compound & symmetry & system & functional & remark & result \\
\hline
Sr₇Hf₃TiAl₇Pd₇ & No. 6 & - & ML-DFT (r2SCAN) & - & plasma energy ħω_p 2.10 eV \\
VNi9Ge2 & P4/mmm & V and Ni on each other's sites, charge: 0 & ML-DFT (r2SCAN) & - & defect formation energy E_form of a closely spaced antisite pair 0.72 eV \\
amorphous Ga47Te41Se12 & - & - & ML-r2SCAN with HSE06's shift & a learned potential made the glass; this method failed a lab check & predicted band gap energy by the Tauc method 1.16 eV \\
RhMn₇(P₂O₇)₈ & No. 1 & - & ML-DFT (r2SCAN) & - & predicted band gap E_g 0.25 eV \\
MgTiSe₃ & No. 148 & - & ML-r2SCAN+rVV10 & - & r2SCAN-BTE orientationally averaged lattice thermal conductivity at 300 K in the isotopically pure limit 3.3 W/mK \\
Li₂HgGeSe₄ & No. 2 & - & ML-r2SCAN+rVV10 & - & predicted band gap E_g 1.67 eV \\
Ag₂HgSiS₄(1 1 0) slab & No. 121 & - & ML-DFT (r2SCAN) & - & surface energy γ 0.36 J m⁻² \\
Y₉CdTaMo₅O₃₂ & No. 3 & - & ML-DFT (r2SCAN) & - & effective mass of electrons 7.1 mₑ \\
GeNbO₄ & No. 7 & - & ML-DFT (r2SCAN) & - & high-frequency dielectric constant ε_∞ (r2SCAN) 5.82 \\
silica covered by crystalline Re₃W & - & - & ML-DFT (r2SCAN) & a learned potential made the glass & work per unit area to separate the interface without relaxation 1.35 J m⁻² \\
BiAs & R-3m & (10-14) surface & ML-r2SCAN+rVV10 & - & work function 4.20 eV \\
LaY₅Se₆(1 3 1) slab & No. 12 & - & ML-DFT (r2SCAN) & - & surface energy γ 0.54 J m⁻² \\
ScRhO₃ & No. 198 & - & ML-r2SCAN+U & - & hole mass 3.9 mₑ \\
amorphous Zr–Ta–Bi–O (13.8 at.% Zr, 11.1 at.% Ta, 7.9 at.% Bi and 67.2 at.% O) & - & - & ML-r2SCAN+rVV10 & a learned potential made the glass & ΔE_f -2.97 eV per atom \\
crystalline NbWC2 on amorphous Al2O3 with 2 O/nm² between them & - & - & ML-DFT (r2SCAN) & a learned potential made the glass & work per unit area to separate the interface without relaxation 2.35 J m⁻² \\
La₃₅Mg₂In₃Ni₂Sn₂ & No. 107 & - & ML-DFT (r2SCAN) & - & E_form -0.21 eV per atom \\
Nb₂MoAl₄ & No. 147 & - & ML-r2SCAN+rVV10 & - & E_form -0.30 eV per atom \\
zirconia covered by Y₃Tl & - & - & ML-DFT (r2SCAN) & a learned potential made the glass & work per unit area to separate the interface without relaxation 4.20 J m⁻² \\
ordered BeTe₀.₈Se₀.₂ & No. 156 & - & ML-r2SCAN and r2SCAN+rVV10 & - & optical permittivity ε_opt 6.58 \\
ordered Nd₅Ge₁.₅Si₁.₅ & No. 189 & interchange of one Ge atom and one Si atom, charge: 0 & ML-DFT (r2SCAN) & - & defect formation energy E_form of a closely spaced antisite pair 0.16 eV \\
MgCd3S4 & P-43m & Li on Cd's site & an ML model of the study of a defect (r2SCAN+rVV10, against HSE06's band edges) & further charges may be stable & ΔH_f of the defect at E_F = E_VBM + E_g/2 in its most favorable growth limit 0.43 eV \\
Cs₄UP₄WO₁₆ & No. 164 & - & ML-r2SCAN+U & - & E_form -2.67 eV per atom \\
Ge4(CO3)Br6·H2O & P21/m & - & ML-r2SCAN+rVV10 & - & bulk modulus 13.6 GPa \\
calcium selenide (100)/lutetium niobate (010) stack & - & - & ML-r2SCAN+rVV10 with HSE06 band edges & - & VBO (CaSe − LuNbO₄) 3.41 eV \\
CuSbOSe & No. 129 & - & ML-DFT (r2SCAN) & without LO-TO splitting & highest optical phonon frequency at Γ 446 cm^-1 \\
Ga₄Ge₂H₂O₁₁(1 0 0) slab & No. 5 & - & ML-DFT (r2SCAN) & - & IP 7.76 eV \\
Fm-3m NiO(100) on F-43m TmNiSb(110) & - & - & ML-r2SCAN+rVV10 & this method failed a lab check & work per unit area to separate the interface into two free surfaces 1.60 J m⁻² \\
titanium trialuminide (112)/titanium dioxide (110) (P4₂/mnm) stack & - & - & ML-r2SCAN+rVV10 with HSE06 band edges & this method failed a lab check & n-type barrier height 0.45 eV \\
amorphous Sn–Ga–Si–O (26.3 at.% Sn, 7.3 at.% Ga, 1 at.% Si and 65.5 at.% O) & - & - & ML-r2SCAN+rVV10 & a learned potential made the glass & ΔE_f -1.82 eV per atom \\
CsTi₂SbO₆(0001) slab & No. 146 & - & ML-DFT (r2SCAN) & - & surface energy γ 0.12 J m⁻² \\
La₄YBi₅ & No. 87 & - & ML-r2SCAN+rVV10 & - & G-modulus 30.9 GPa \\
Lu₂Se₄O₁₁ & No. 15 & - & ML-HSE06 with spin-orbit coupling where it matters & - & effective mass of electrons 2.45 mₑ \\